{"formula": "Y2Pt8P", "sg": "Amm2", "case": "(140) surface", "xc": "ML-r2SCAN", "γ_surf [J/m2]": 1.6}
{"formula": "CsBaYWO6", "sg": "F-43m, #216", "case": "(110) facet", "xc": "ML-r2SCAN", "γ_surf [J/m2]": 1.1}
{"formula": "Hg2SnSe4 (mercury tin selenide)", "sg": "I-4, #82", "case": "(321) facet", "xc": "ML-r2SCAN+rVV10", "γ_surf [J/m2]": 0.5}
{"formula": "Mg2HgF6 (magnesium mercury fluoride)", "sg": "P4_2/mnm, #136", "case": "(110) facet", "xc": "ML-r2SCAN", "γ_surf [J/m2]": 0.6}
{"formula": "Ba2PdAg intermetallic", "sg": "P4/mmm, #123", "case": "(112) facet", "xc": "ML-r2SCAN", "γ_surf [J/m2]": 0.5}
{"formula": "Si7As5", "sg": "P2/m, #10", "case": "(001) facet", "xc": "ML-r2SCAN", "γ_surf [J/m2]": 0.1}
{"formula": "cesium tetrathioantimonate (Cs3SbS4)", "sg": "Pnma, #62", "case": "(011) facet", "xc": "ML-r2SCAN+rVV10", "γ_surf [J/m2]": 0.3}
{"formula": "La4InBiN (lanthanum indium bismuth nitride)", "sg": "Cmcm, #63", "case": "(001) facet", "xc": "ML-r2SCAN+rVV10", "γ_surf [J/m2]": 0.9}
{"formula": "InBAs2", "sg": "R3m, #160", "case": "(11-20) facet", "xc": "ML-r2SCAN+rVV10", "γ_surf [J/m2]": 0.7}
{"formula": "TbLu3Br6 (terbium lutetium bromide)", "sg": "P2/m, #10", "case": "(111) facet", "xc": "ML-r2SCAN+rVV10", "γ_surf [J/m2]": 0.2}
{"formula": "Y11Pd4Mg9 intermetallic", "sg": "Cmmm, #65", "case": "(110) facet", "xc": "ML-r2SCAN", "γ_surf [J/m2]": 1.1}
{"formula": "Ba3Mg2Cu9 intermetallic", "sg": "Immm, #71", "case": "(123) facet", "xc": "ML-r2SCAN", "γ_surf [J/m2]": 0.7}
{"formula": "NaAuC2 (sodium gold carbide)", "sg": "P4/mmm, #123", "case": "(211) facet", "xc": "ML-r2SCAN", "γ_surf [J/m2]": 0.4}
{"formula": "Na7CN2", "sg": "C2/m, #12", "case": "(131) facet", "xc": "ML-r2SCAN", "γ_surf [J/m2]": 0.2}
{"formula": "Ti8W17Zn7 intermetallic", "sg": "Fm-3m, #225", "case": "(100) facet", "xc": "ML-r2SCAN", "γ_surf [J/m2]": 2.5}
{"formula": "BiAlAuO6 (bismuth aluminum gold oxide)", "sg": "R3, #146", "case": "(01-15) facet", "xc": "ML-r2SCAN", "γ_surf [J/m2]": 0.9}
{"formula": "Pt8CuIn13Ga2 intermetallic", "sg": "Cm, #8", "case": "(001) facet", "xc": "ML-r2SCAN", "γ_surf [J/m2]": 0.9}
{"formula": "TiCo2Zn intermetallic", "sg": "Pmmn, #59", "case": "(010) facet", "xc": "ML-r2SCAN", "γ_surf [J/m2]": 2.1}
{"formula": "CsHf8Zr4N16 (cesium hafnium zirconium nitride)", "sg": "R-3m, #166", "case": "(0001) facet", "xc": "ML-r2SCAN", "γ_surf [J/m2]": 0.2}
{"formula": "VNi4Ir intermetallic", "sg": "C2/m, #12", "case": "(311) facet", "xc": "ML-r2SCAN", "γ_surf [J/m2]": 2.4}
{"formula": "Y2TiGeO7", "sg": "Cm", "case": "(010) surface", "xc": "ML-r2SCAN", "γ_surf [J/m2]": 1.4}
{"formula": "platinum(II) sulfide (PtS)", "sg": "P-3m1, #164", "case": "(01-12) facet", "xc": "ML-r2SCAN+rVV10", "γ_surf [J/m2]": 0.9}
{"formula": "titanium dioxide (TiO2)", "sg": "I4/mcm, #140", "case": "(213) facet", "xc": "ML-r2SCAN", "γ_surf [J/m2]": 0.8}
{"formula": "Pd3Sb", "sg": "P63/mmc", "case": "(21-30) surface", "xc": "ML-r2SCAN+rVV10", "γ_surf [J/m2]": 1.4}
{"formula": "Lu2Ti3Se7S2", "sg": "P2_1/m, #11", "case": "(001) facet", "xc": "ML-r2SCAN", "γ_surf [J/m2]": 0.2}
{"formula": "ScPtAg2", "sg": "I4/mmm", "case": "(100) surface", "xc": "ML-r2SCAN", "γ_surf [J/m2]": 1.3}
{"formula": "Ti2TaSn2C2 (titanium tantalum tin carbide)", "sg": "P-3m1, #164", "case": "(01-12) facet", "xc": "ML-r2SCAN", "γ_surf [J/m2]": 1.3}
{"formula": "RbSr(SiO3)F", "sg": "P-6m2, #187", "case": "(11-20) facet", "xc": "ML-r2SCAN", "γ_surf [J/m2]": 0.7}
{"formula": "Ta3TcIr8 intermetallic", "sg": "P3m1, #156", "case": "(10-13) facet", "xc": "ML-r2SCAN", "γ_surf [J/m2]": 2.8}
{"formula": "Lu2SnS5 (lutetium tin sulfide)", "sg": "Imm2, #44", "case": "(101) facet", "xc": "ML-r2SCAN", "γ_surf [J/m2]": 0.4}
{"formula": "Si2OF5", "sg": "C2/m, #12", "case": "(11-1) facet", "xc": "ML-r2SCAN", "γ_surf [J/m2]": 0.2}
{"formula": "SnNaBiF", "sg": "P4/nmm", "case": "(102) surface", "xc": "ML-r2SCAN+rVV10", "γ_surf [J/m2]": 0.4}